Surrogate-model predictions

formula & theory & remark & work of separation W$_{sep}$ [J m⁻²] \\
\hline
BaO$_{2}$(001) [I4/mmm]/RbLaO$_{2}$(10$\bar{1}$4) [R$\bar{3}$m] & ML-predicted r2SCAN+rVV10 & - & 0.92 \\
WC(11$\bar{2}$0) [P$\bar{6}$m2]/TaGe$_{2}$(10$\bar{1}$0) [P6$_{2}$22] & ML-predicted r2SCAN+rVV10 & - & 4.27 \\
Re(0001) on Mg-ended MgB2(0001) (aluminium diboride structure) & ML-predicted r2SCAN+rVV10 & this method has passed no lab check, and failed one on pairs that react & 3.24 \\
Ni$_{2}$B(211) [I4/mcm]/Ru(0001) [P6$_{3}$/mmc] & ML-predicted r2SCAN+rVV10 & - & 4.83 \\
Pnma NiSi(001) on R-3m NaInSe2(11-20) & ML-predicted r2SCAN+rVV10 & this method failed a lab check: work of separation & 1.17 \\
P-62m Pd2Si(0001) on P6/mmm TaB2(0001) & ML-predicted r2SCAN+rVV10 & - & 4.47 \\
VRh$_{3}$(100) [Pm$\bar{3}$m]/TiTe$_{2}$(0001) [P$\bar{3}$m1] & ML-predicted r2SCAN+rVV10 & - & 2.04 \\
Ru(10$\bar{1}$0) [P6$_{3}$/mmc]/Ca$_{3}$Ti$_{2}$O$_{7}$(100) [Cmc2$_{1}$] & ML-predicted r2SCAN+rVV10 & this method failed a lab check: work of separation & 1.46 \\